Estimates, from a fitted model

Columns: ML-estimated polycrystalline Young's modulus [GPa]; ML-estimated bulk modulus [GPa]; ML-estimated formation enthalpy [eV/atom]; ML-estimated characteristic Debye temperature [kelvins]
cubic HfNbTaMnZrC<sub>5</sub> (#225) is 407 260 -0.75 577
Sr<sub>2</sub>NdTaBi<sub>2</sub>O<sub>9</sub> is 136 100 -2.7 338
Tl<sub>0.92</sub>Ga<sub>0.08</sub> is 16.9 34 0.01 80.6
ZrNbCo is 128 150 -0.26 287
Mg<sub>3</sub>Si<sub>3</sub>PtW<sub>2</sub>O<sub>17</sub> is 151 110 -2.6 467
Pd<sub>6</sub>Sn<sub>5</sub> is 111 120 -0.58 237
SnCu<sub>2</sub> is 109 100 -0.05 289
Ta0.33Fe0.335Al0.0837Cu0.2513 is 230 200 -0.15 343
Zr3Mn3Fe12Si10C2 is 273 180 -0.49 539
cubic Ag<sub>3</sub>Ge (#221) is 81 100 0.04 222
Co<sub>0.75</sub>Cr<sub>0.25</sub>As<sub>0.97</sub> is 195 130 -0.29 373
Nb<sub>3.35</sub>Al<sub>0.65</sub> is 146 170 -0.15 307
Tl0.49Cu4.51Ba2Ca3O11 is 140 100 -1.9 389
Lu<sub>2</sub>Ge<sub>2</sub>S<sub>7</sub> is 66 52 -1.3 257
ZrTiS is 195 130 -1.3 425
La<sub>2</sub>SrAl<sub>2</sub>O<sub>7</sub> is 237 160 -3.6 552
Hf3H2C3O2 is 228 180 -1.5 435
Ta<sub>6</sub>GeNC<sub>4</sub> is 366 290 -0.72 436
Ti<sub>0.73</sub>Hf<sub>0.27</sub>N is 442 290 -1.8 668
Ba<sub>0.67</sub>La<sub>0.33</sub>B<sub>6</sub> is 318 160 -0.46 778
HfRuN is 353 280 -1.2 384
LiNiS<sub>2</sub> is 64 52 -0.8 330
Hf<sub>2</sub>MgO<sub>5</sub> is 217 160 -3.7 464
MnCuSbPd is 62 100 -0.30 187